Estimated by a model fitted to DFT

According to ML-estimated HSE06 hybrid DFT, the Sc–P complex (Sc_Hf–P_O) in m-HfO2 (remark: shallow levels aren't counted) has a trap level Et − Ev (0/2+) of 2.73 eV.